Compound; Symmetry; Case; Functional; Result
monoclinic K2Co5(OH)4Cl8·2H2O; Pc; -; ML-DFT-r2SCAN; hole effective mass mp* 13.0 m0
tetragonal LaBe2Th2N6; I4/mmm; (0 0 1) surface; ML-DFT-PBEsol; specific surface energy 1.09 J/m^2